HfTi2O6 (Cm), (041) surface, from the bulk band edges; ML-r²SCAN; E_vac − E_CBM: 3.9 eV